Approximate values from a learned model

| compound | space group | theory | energy separation ΔE to the next valence band [eV] |
|---|---|---|---|
| C₁₇H₁₅BrO₃ | P1̄, triclinic | ML-r2SCAN+rVV10 | 0.021 |
| Ag1 Cs2 I3 | Immm, orthorhombic | ML-r2SCAN+rVV10 | 0.039 |
| Nb1 O6 Y2 Zn1 | P1̄, triclinic | ML-r2SCAN meta-GGA | 1.776 |
| C8H20N10Mg | P21/c | ML-r2SCAN+rVV10 | 0.001 |
| Cu1 O20 Sc7 Sn2 Ti2 | P4̄, tetragonal | ML-r2SCAN meta-GGA | 0.021 |
| Ga3 Ir1 O6 | R3̄, rhombohedral | ML-r2SCAN meta-GGA | 0.007 |
| K2 Nb1 O6 Tl3 | C2/m, monoclinic | ML-r2SCAN meta-GGA | 0.611 |
| K3Th2AgF12 | P321 | ML-r2SCAN meta-GGA | 0.000 |
| Na2Ag2ZrSe4 | C2/m | ML-r2SCAN meta-GGA | 0.413 |
| Ag1 La1 Sr2 Te4 | P2/m, monoclinic | ML-r2SCAN+rVV10 | 0.121 |
| Au3 Sb4 Tm3 | I4̄3d, cubic | ML-r2SCAN meta-GGA | 0.000 |
| La2 S2 Te1 | P3̄m1, trigonal | ML-r2SCAN+rVV10 | 0.127 |
| Ba1 Ge2 N5 P1 | P2₁2₁2₁, orthorhombic | ML-r2SCAN+rVV10 | 0.009 |
| Ba2YSbO6 | R3 | ML-r2SCAN meta-GGA | 0.006 |
| F6 Mg1 Sn1 Zn1 | P3̄1c, trigonal | ML-r2SCAN meta-GGA | 0.854 |
| Ga4 O4 Se6 Sn2 W1 | Pmn2₁, orthorhombic | ML-r2SCAN+rVV10 | 0.008 |
| B1 C4 Cs1 N4 | F23, cubic | ML-r2SCAN meta-GGA | 0.000 |
| Cu3 Ge1 H14 K4 Sr3 | C2, monoclinic | ML-r2SCAN meta-GGA | 0.737 |
| Ag6 Cl5 F1 | P3m1, trigonal | ML-r2SCAN+rVV10 | 0.007 |
| Cl6 Li1 Rb2 Tl1 | Fm3̄m, cubic | ML-r2SCAN+rVV10 | 0.000 |
| F5 Ge4 N3 O5 | Cmc2₁, orthorhombic | ML-r2SCAN+rVV10 | 0.001 |
| F5 Sr1 Tl1 | C2/c, monoclinic | ML-r2SCAN meta-GGA | 0.010 |
| La2 Te4 Zn1 | Pnma, orthorhombic | ML-r2SCAN+rVV10 | 0.002 |
| Al3 F12 Rb2 Tl1 | Cmc2₁, orthorhombic | ML-r2SCAN meta-GGA | 0.378 |
| Ca2 Ga1 O5 Y1 | P2₁/c, monoclinic | ML-r2SCAN meta-GGA | 0.000 |
| Ac1 F8 Hg2 Rb1 | I4̄m2, tetragonal | ML-r2SCAN meta-GGA | 0.005 |
| Ba4 Nb2 O9 | P2₁/c, monoclinic | ML-r2SCAN meta-GGA | 0.000 |
| Cd3 Se7 Zn3 | I4cm, tetragonal | ML-r2SCAN+rVV10 | 0.001 |
| C₈H₁₃SrO₃ | P1̄, triclinic | ML-r2SCAN+rVV10 | 0.042 |
| Na8Mg3Ge5Bi2Te18 | P4 | ML-r2SCAN+rVV10 | 0.039 |
| C₂₂H₃₀CdCl₂N₁₀O₆Te₂ | P1̄, triclinic | ML-r2SCAN+rVV10 | 0.056 |
| H6 Na2 Ni1 | Fm3̄m, cubic | ML-r2SCAN meta-GGA | 0.012 |